Estimates, from a fitted model

For each compound: ML-estimated volume per atom [Å³]; ML-estimated Debye temperature [K]
Eu4Li3Ba2O11 13.75 353
Ti5V3H6BrO7 9.82 523
RuPtAs 15.00 288
H9C3SeBr 11.39 211
CaSb2Cl12 30.3 153
H4C5Cl3O 13.99 197
Na2Ce4Cl9O2 23.5 247
KP2SeO9 13.85 350
In2H2PdCl8 24.0 154
Bi2NbTiAlO9 12.54 395
BaNa0.71Li0.29GaS3 24.3 263
Ni2Dy7Te2 25.8 208
TmHS 14.86 369
CuGa2Tm 17.21 323
Fe3WC14Se2O14 16.93 275
ZnFe2H4O2F8 (space group C2/c) 10.47 413